crystal  space group  theory  effective hole mass [m0]
monoclinic Zn$_5$Ni$_{24}$FeO$_{30}$  C2/m, monoclinic  ML-r²SCAN+U  13.6
triclinic C$_{14}$Li$_{18}$N$_2$O$_3$S  P$\bar{1}$, triclinic  ML-r²SCAN+rVV10  2.46
orthorhombic Ca$_2$SnSe$_4$  Pbam, orthorhombic  ML-r²SCAN+rVV10  0.92
orthorhombic ordered Cs$_2$Zr$_{0.5}$Ti$_{0.5}$ZnS$_4$  Fddd, orthorhombic  ML-r²SCAN  1.89
monoclinic Al$_2$(C$_2$O$_4$)(HAsO$_4$)$_2$·4H$_2$O  P2$_1$/c, monoclinic  ML-r²SCAN+U+rVV10  12.5
rhombohedral ordered BeTe$_{0.8}$Se$_{0.2}$  R3m, rhombohedral  ML-r²SCAN+rVV10  0.47
monoclinic Ba$_2$SrSnSe$_4$  P2/m, monoclinic  ML-r²SCAN+rVV10  0.93
triclinic C$_{20}$H$_{13}$ClO$_2$S  P$\bar{1}$, triclinic  ML-r²SCAN+rVV10  8.5
ZnTaVO6  P21212  ML-r²SCAN  3.3
tetragonal Nb$_4$Rh$_5$Sb$_5$  I$\bar{4}$, tetragonal  ML-r²SCAN  1.48
C15H16N2S  P-1  ML-r²SCAN+rVV10  9.0
monoclinic NaSrBiS$_3$  P2$_1$/m, monoclinic  ML-r²SCAN+rVV10  1.39
trigonal LiBi$_2$O$_6$  P$\bar{3}$1m, trigonal  ML-r²SCAN  4.1
trigonal Cs$_2$Ga$_2$As$_2$S$_7$  P$\bar{3}$m1, trigonal  ML-r²SCAN  3.4
LiGdPtSn  F-43m  ML-r²SCAN  0.291
monoclinic YBiFe$_6$(BS$_3$)$_8$  P2, monoclinic  ML-r²SCAN+U  3.5